Estimates, from a fitted model

# ML-estimated volume per atom [Å³]; ML-estimated thermal conductivity [W/(m K)]; ML-estimated formation enthalpy per atom [eV atom⁻¹]; ML-estimated Debye temperature θ_D [K]; ML-estimated highest phonon frequency [cm⁻¹]
KAl2H7 is 12.33, 4.66, -0.17, 431, 1821
Nd2P3H3O9 is 12.54, 2.24, -2.5, 374, 1913
CsTbH2C2SO9 is 13.55, 1.24, -2.0, 286, 2338
TlPb2C2O6F (space group P63/mmc) is 14.52, 0.80, -1.5, 229, 1418
P4H13N10Cl3 is 11.25, 2.02, -0.50, 327, 3362
LaCdO2 is 16.38, 2.51, -2.6, 307, 470
Rb2Sn8O17 is 13.80, 5.1, -2.0, 419, 829
K2LiI3 is 37.9, 0.94, -1.6, 142, 190
CaPd(SeO3)2 is 15.02, 2.71, -1.5, 276, 838
Si3Fe4O12 is 10.70, 7.2, -2.4, 645, 1017
AsCrMoO7 is 13.68, 3.02, -1.9, 383, 1029
ordered BaHf0.25Zr0.75O3 is 14.71, 4.46, -3.7, 515, 715
Ba2MnO6Pb is 14.01, 2.03, -2.2, 358, 634
ZrZn6Pb6Se14 is 25.6, 0.486, -0.72, 183, 244
KWAs2O8 is 14.86, 2.53, -1.8, 307, 1032
YbGd2Ga is 28.6, 5.4, -0.39, 173, 136
TbAl9Co4Si6 is 14.73, 12.7, -0.44, 557, 463
KMnAg3C6O6 is 15.05, 1.52, -0.74, 260, 1684
Nd6Sn4S17 is 21.6, 1.22, -1.6, 291, 343
H6PtC4O6 is 10.42, 2.07, -0.70, 246, 3472
YbGe is 22.5, 13.5, -0.8, 237, 192
Cu0.85Ag0.15Cl is 20.7, 0.446, -0.71, 172, 204
NaSrH3Mn2As2O7 is 12.73, 1.38, -1.7, 362, 1806
Na3EuC3S9 is 22.4, 1.45, -0.74, 209, 1069